Machine-learning estimates, not calculations

hexagonal La2O3 (P-3m1), Zn on La's site next to interstitial O by ML-estimated HSE06 hybrid DFT -> pairing energy (positive means attraction) for Zn_La[-] + O_i[0] -> (Zn_La-O_i)[-] 0.26 eV
monoclinic HfO2 (P21/c), Mo_Hf–Si_Hf pair by surrogate HSE06 hybrid DFT -> pairing energy (positive means attraction) for Mo_Hf[-] + Si_Hf[-] -> (Mo_Hf-Si_Hf)[2-] 0 eV
diamond cubic Si, V_Si–N_i pair by ML-HSE06 hybrid DFT -> pairing energy (positive means attraction) for V_Si[-] + N_i[0] -> (V_Si-N_i)[-] 2.76 eV
ordered Hf0.5Zr0.5O2 (Pc), P_Zr–Ti_Zr pair, ordered alloy by ML-estimated HSE06 hybrid DFT -> pairing energy (positive means attraction) for P_Zr[3-] + Ti_Zr[-] -> (P_Zr-Ti_Zr)[4-] -0.02 eV
monoclinic ZrO2 (P21/c), Te on O's site next to Y on Zr's site by ML-estimated HSE06 hybrid DFT -> pairing energy (positive means attraction) for Te_O[-] + Y_Zr[-] -> (Te_O-Y_Zr)[2-] 0.25 eV
bixbyite In2O3 (Ia-3), Cl_O–Mn_i pair by surrogate HSE06 hybrid DFT -> pairing energy (positive means attraction) for Cl_O[+] + Mn_i[3+] -> (Cl_O-Mn_i)[4+] -1.24 eV
α-Al2O3 (R-3c), Fe_Al–Hf_Al pair by ML-HSE06 hybrid DFT -> pairing energy (positive means attraction) for Fe_Al[-] + Hf_Al[0] -> (Fe_Al-Hf_Al)[-] 1.17 eV
zinc-blende AlAs, Si_Al–Sn_Al pair by ML-predicted HSE06 hybrid DFT -> pairing energy (positive means attraction) for Si_Al[+] + Sn_Al[+] + 2 e⁻ -> (Si_Al-Sn_Al)[0] -0.15 eV
zinc-blende SiGe (F-43m), F on Ge's site next to Zn on Si's site, an ordered alloy by surrogate HSE06 hybrid DFT -> pairing energy (positive means attraction) for neutral defects 3.01 eV
4H-SiC, P_C–V_C pair by ML-estimated HSE06 hybrid DFT -> pairing energy (positive means attraction) for P_C[+] + V_C[2+] -> (P_C-V_C)[3+] -0.5 eV
diamond-cubic Ge (Fd-3m), S_Ge–C_i pair by estimated HSE06 hybrid DFT -> pairing energy (positive means attraction) for S_Ge[+] + C_i[0] -> (S_Ge-C_i)[+] 1.7 eV
rock-salt MgO, As_Mg–O_Mg pair by ML-HSE06 hybrid DFT -> pairing energy (positive means attraction) for Fermi energy at the valence band edge -2.09 eV
argutite (GeO2), Te_O–Ge_i pair by ML-estimated HSE06 hybrid DFT -> pairing energy (positive means attraction) for Fermi energy at mid-gap 0.76 eV
wurtzite ZnO (P63mc), Cr_i–Zn_i pair by ML-predicted HSE06 hybrid DFT -> pairing energy (positive means attraction) for Cr_i[0] + Zn_i[2+] + e⁻ -> (Cr_i-Zn_i)[+] 0.83 eV
zinc-blende GaSb, Ag_Ga–K_Ga pair by ML-estimated HSE06 hybrid DFT -> pairing energy (positive means attraction) for Ag_Ga[-] + K_Ga[0] -> (Ag_Ga-K_Ga)[-] 0.31 eV
alpha-quartz SiO2 (P3221), S_O–Sr_Si pair by ML-HSE06 hybrid DFT -> pairing energy (positive means attraction) for Fermi energy at the conduction band edge 0.79 eV
wurtzite AlN (P63mc), Ca on Al's site next to Sn on Al's site by estimated HSE06 hybrid DFT -> pairing energy (positive means attraction) for Ca_Al[-] + Sn_Al[+] -> (Ca_Al-Sn_Al)[0] 0.53 eV
wurtzite GaN (P63mc), Y_Ga–H_i pair by ML-predicted HSE06 hybrid DFT -> pairing energy (positive means attraction) for Y_Ga[0] + H_i[-] -> (Y_Ga-H_i)[-] 0.55 eV
h-BN (P63/mmc), V_N–Li_i pair by estimated HSE06 hybrid DFT -> pairing energy (positive means attraction) for V_N[0] + Li_i[+] -> (V_N-Li_i)[+] 1.08 eV
monoclinic Ga2O3, F_O–Sc_Ga pair by surrogate HSE06 hybrid DFT -> pairing energy (positive means attraction) for neutral defects 0.08 eV
2H-WSe2 (P63/mmc), In_W–S_Se pair by ML-HSE06 hybrid DFT -> pairing energy (positive means attraction) for Fermi energy at mid-gap 0.12 eV
rhombohedral LaAlO3 (R-3c), C on La's site next to interstitial H by surrogate HSE06 hybrid DFT -> pairing energy (positive means attraction) for C_La[3-] + H_i[+] -> (C_La-H_i)[2-] 2.91 eV
zinc-blende GaAs, F_i–H_i pair by ML-HSE06 hybrid DFT -> pairing energy (positive means attraction) for F_i[-] + H_i[+] -> (F_i-H_i)[0] 0.95 eV
sinoite (Si2N2O), P_O–Li_i pair by estimated HSE06 hybrid DFT -> pairing energy (positive means attraction) for P_O[-] + Li_i[-] -> (P_O-Li_i)[2-] -0.02 eV
C (Fd-3m), Si on C's site next to interstitial Cr by estimated HSE06 hybrid DFT -> pairing energy (positive means attraction) for Fermi energy at the valence band edge 0.48 eV
tetragonal rutile SnO2, Al_Sn–Na_Sn pair by ML-predicted HSE06 hybrid DFT -> pairing energy (positive means attraction) for neutral defects 1.38 eV
beta-Si3N4 (P63/m), Ge on Si's site next to K on Si's site by estimated HSE06 hybrid DFT -> pairing energy (positive means attraction) for neutral defects 0.31 eV
zinc-blende InP (F-43m), F_P–N_P pair by ML-predicted HSE06 hybrid DFT -> pairing energy (positive means attraction) for F_P[+] + N_P[0] -> (F_P-N_P)[+] 0.31 eV
zinc-blende GaP, Y_Ga–Y_Ga pair by ML-HSE06 hybrid DFT -> pairing energy (positive means attraction) for neutral defects -0.11 eV
α-SnO, Cd_Sn–H_i pair by ML-estimated HSE06 hybrid DFT -> pairing energy (positive means attraction) for neutral defects 0.61 eV
α-BeO, Sr_Be–Te_O pair by ML-HSE06 hybrid DFT -> pairing energy (positive means attraction) for Sr_Be[0] + Te_O[2+] -> (Sr_Be-Te_O)[2+] 2.15 eV
Cu2O (Pn-3m), Hf_Cu–In_Cu pair by estimated HSE06 hybrid DFT -> pairing energy (positive means attraction) for Hf_Cu[0] + In_Cu[0] -> (Hf_Cu-In_Cu)[0] 0.33 eV